ML-HSE06 with spin–orbit coupling predicts that GaAs0.3125P0.6875/In0.25Ga0.75P on Ge(110) (remark: this method failed a lab check) has a band offset VBM(GaAs0.3125P0.6875) − VBM(In0.25Ga0.75P) of 0.18 eV.

ML-r2SCAN+rVV10 predicts that a TmAu(100)/ZnIn2Te4(001) stack, fit 2 (remark: this method failed a lab check) has a work of separation W_sep of 2.17 J/m^2.

ML-r2SCAN+rVV10 gives C22H24Co2N10O12S2 (P-1) an estimated Eg of 1.77 eV.

ML-DFT-HSE06 gives the (0001) surface of La2(SeO4)3 (R-3c) (from the bulk band edges) an ionization energy of 8.37 eV.

ML-DFT-r2SCAN predicts that Ca2HgTi3O9 (Cmm2) has an effective mass of a hole (m*h) of 2.07 m_e.

ML-DFT-r2SCAN gives Nb3Al9Pd7Pt21 (P4/m) an elastic shear modulus of 91 GPa.

ML-HSE06 with spin–orbit coupling predicts that an In0.125Al0.875Sb/Al0.5Ga0.5As0.125Sb0.875 heterostructure on a (110) GaSb substrate (remark: this method failed a lab check) has a band offset VBM(In0.125Al0.875Sb) − VBM(Al0.5Ga0.5As0.125Sb0.875) of -0.03 eV.

ML-DFT-r2SCAN predicts that Tb3Au3Sb4 (I-43d) has an electron effective mass m* of 0.269 m_e.

ML-r2SCAN+rVV10 predicts that the RhSi(001) (FeSi structure)/NiAl(110) interface (remark: this method failed a lab check) has a work of separation W_sep of 2.86 J/m^2.

ML-r2SCAN+rVV10 predicts that an In2Ge2O7(010)/hexagonal CuI(0001)B stack, fit 2 (remark: this method failed a lab check) has a work of separation W_sep of 0.81 J/m^2.

ML-DFT-r2SCAN gives the Er/BeTe(001) contact an interface energy per unit area of -1.39 J/m^2.

ML-DFT-r2SCAN predicts that CaCd7Ni2O10 (C2/m) has an elastic shear modulus of 62 GPa.

ML-DFT-r2SCAN predicts that La2Y6Mg9Al3 (P21/m) has a bulk elastic modulus of 45.5 GPa.

ML-DFT-HSE06 predicts that C11H10FS3O (P-1) has an estimated Eg of 1.76 eV.

ML-DFT-HSE06 predicts that CdAl2SiN4 (Cmc21) has a ΔEf of -1.00 eV/atom.

ML-DFT-r2SCAN gives crystalline BiAu on a-HfO2 (remark: a learned potential made the glass; this method failed a lab check) a WF_eff of 4.46 eV.

ML-r2SCAN+rVV10 predicts that holmium oxysulfate (Ho2O2(SO4)) (C2/c) has an elastic shear modulus of 59 GPa.

ML-DFT-r2SCAN predicts that Ti4GaAg19Pd10 (Cm) has a ΔEf of -0.19 eV/atom.

ML-DFT-r2SCAN predicts that an amorphous SiO2/HfO2 gate stack with UO_x dipole layer (remark: a learned potential made the glass; this method failed a lab check; the HfO2 is largely crystalline) has a shift in threshold voltage of -0.257 V.

ML-r2SCAN with HSE06 band edges predicts that Dy_Cd in AgCd2GaS4 (I-42m) (in the growth that favours it most) (remark: further charges may be stable) has a midgap formation energy of 0.91 eV.

ML-r2SCAN with HSE06 band edges predicts that HfCo2 on InAlP2(001) (remark: this method failed a lab check) has a Schottky barrier to the conduction band of 0.99 eV.

ML-r2SCAN with HSE06 band edges gives interstitial Al in KC3O4N3 (C2/m) (remark: further charges may be stable) an E(+1/0) - E_VBM of 0.97 eV.

ML-DFT-r2SCAN gives the NiBi2/GaSb(110) contact an interface energy per unit area of 0.44 J/m^2.

ML-r2SCANh predicts that gallium(III) phosphate (GaPO4) (C2/m) (remark: without LO-TO splitting) has a maximum zone-center phonon frequency (no LO-TO splitting) of 1206 cm-1.

ML-r2SCAN on a learned potential's paths predicts that O migration by the vacancy mechanism in Zn2Ta5O9 (P4/mmm) (path: the easiest) has an activation energy for migration of 1.41 eV.

ML-DFT-r2SCAN gives Ba2Y(BO3)2F (P21/m) (at 300 K) an isotopically pure lattice thermal conductivity of 1.30 W/(m K).

ML-DFT-r2SCAN predicts that Cd3Cu23Sn3Sb3O30 (P-31c) has a ΔEf of -0.95 eV/atom.

ML-DFT-r2SCAN gives RbTaO3 (P4mm) an electron effective mass m* of 0.49 m_e.

ML-DFT-r2SCAN gives the (001) surface of BaNiAuSb (P4/nmm) a surface energy γ of 0.55 J/m^2.

ML-DFT-r2SCAN predicts that amorphous Ir0.31Mg0.3Zr0.2Al0.19 (remark: a learned potential made the glass) has a dens. of 8.14 g/cm³.

ML-r2SCAN+rVV10 gives Ba3SbN(11-20) surface (P63/mmc) an ionization energy of 2.16 eV.

ML-DFT-r2SCAN predicts that Nb8Pd9Pt3Se8S24 (Pbam) has an average lattice thermal conductivity κL at 300 K without isotope scattering (Boltzmann transport equation, r2SCAN) of 9.5 W/(m K).